At the ML-r2SCAN+U level, a neutral vacant oxygen site in orthorhombic FeLaO3 (Pnma, No. 62) (in the oxygen-rich limit) shows a defect formation energy of 4.94 eV. According to ML-r2SCAN+rVV10, a dilute Fe solute in Bi (R-3m) has an enthalpy of solution from the pure element of 2.13 eV. At the ML-r2SCAN meta-GGA level, InPbTe2 (P4/mmm) shows an estimated VBM–CBM gap of 0.00 eV. At the ML-r2SCAN+rVV10 with HSE06 band edges level, P-3m1 CaO2H2(0001) on P63mc ZnS(10-10) [4H polytype] shows a valence band lineup (film measured from the substrate) of -0.82 eV. At the ML-r2SCAN meta-GGA level, amorphous Si0.59Sb0.2Te0.21 (remark: a learned potential made the glass) shows an εs of 18.2. According to ML-r2SCAN meta-GGA, the Ru3Hf–a-ZrO2 interface (remark: a learned potential made the glass) has a work per unit area to separate the interface without relaxation of 3.05 J m⁻². According to ML-r2SCAN+rVV10, amorphous hafnium silicon oxynitride (Si/(Hf+Si) = 0.2, N/(N+O) = 0.28) (remark: a learned potential made the glass) has a modulus of elasticity of 149 GPa. According to ML-r2SCAN meta-GGA, amorphous Si70Al25Y5 oxide (remark: a learned potential made the glass) has a formation energy per atom (ΔEf) of -2.99 eV per atom. At the ML-HSE06 hybrid DFT level, trigonal Cl6KPuSc (P-31c, No. 163) shows an estimated VBM–CBM gap of 1.05 eV. At the ML-r2SCAN meta-GGA level, a neutral Au vacancy in Ba2AuN (Cmcm) (Au-rich) shows a defect formation energy of 0.61 eV. At the ML-r2SCAN+rVV10 level, Ta(110) on TaN-ended TaN(11−21) (ε-TaN structure) (remark: this method failed a lab check) shows a work of separation of 3.96 J m⁻². According to ML-r2SCAN meta-GGA, amorphous Hf0.41Zr0.32Ba0.27O1.73 (remark: a learned potential made the glass) has an εs of 17.7. At the ML model of a dielectric-dependent hybrid + spin-orbit coupling level, the junction between CaxPb1−xHfO3 (x = 0.5) and PbCrO3 on KNbO3(001) (remark: this method failed a lab check) shows a conduction band lineup (second layer measured from the first layer) of -1.85 eV. According to ML-HSE06 hybrid DFT, monoclinic K3LiN8Na4O24 (P21/c, No. 14) has an estimated VBM–CBM gap of 5.21 eV. At the ML-r2SCAN meta-GGA level, BaZn13 (Fm-3c) shows a shear modulus μ of 57 GPa. According to ML-r2SCAN meta-GGA, YP5 (P21/m) has an electronic contribution to the dielectric constant of 11.3.